These notes report only estimates from a machine-learned model of what the named methods would give, not calculations or measurements. Some random noise has been added.

Based on ML-estimated r2SCAN, the relaxed separation work for the RuAl(110)/NaCl(110) (rock salt structure) junction incorporating a sheet density of 8.2e14 F atoms per cm² (remark: not checked against measurements) is estimated at about 0.1 J/m2.
The ML-estimated HSE06 value of the association energy (energy released on pairing, with all species neutral) for one Re atom in place of a host Sc atom and a single H atom replacing O in adjacent positions in the Sc2O3 lattice is about -0.07 eV.
Turning to the H_O substitutional defect with Zr at a site normally held by In as its nearest neighbour in crystalline InGaZnO4, with Ga and Zn ordered in rows, the ML-estimated HSE06 association energy (energy released on pairing, with all species neutral) amounts to 1.0 eV.
For the energy of segregation (dopant at the optimal interface site minus dopant in the semiconductor) of interstitial N where Fe (bcc) meets Ge(110) (remark: an idealized interface), ML-estimated r2SCAN yields -2.23 eV.
Our ML-estimated r2SCAN estimate of the work of separation (relaxed, with the impurity staying on whichever surface gives the lower energy) for a layer of Mg(0001) on a substrate of ζ-Fe2N-type Mo2C(111) with F at 1.00 monolayer coverage sandwiched between them (remark: not checked against measurements) is about 1.3 J/m2.
Using ML-estimated r2SCAN, we find that the dopant segregation energy (best interface site relative to the semiconductor interior, negative if the interface is preferred) for Ga on a host lattice site at the plane of contact between ErBi and Si(111) (remark: an idealized interface) is -0.53 eV.
The ML-estimated HSE06 result for the binding energy (drop in energy from two distant neutral defects to one neutral pair) of the first-neighbour pair formed by Zr at a site normally held by Ge and Na at an interstitial site in Ge (Fd-3m) is 0.9 eV.
Turning to Nb3Ge on Si(111) with F at an interstitial site at the interface (remark: an idealized interface), the ML-estimated r2SCAN bulk-to-interface segregation energy amounts to -2.0 eV.
ML-estimated r2SCAN+rVV10 predicts the interfacial work of separation (both surfaces relaxed, impurity retained by the one that binds it more strongly) for an overlayer of Rh(001) on β-silicon nitride-type Si3N4(0001) with 10.0 atoms/nm² of Mn at the buried interface (remark: this method failed its lab check) to be 4.0 J/m².
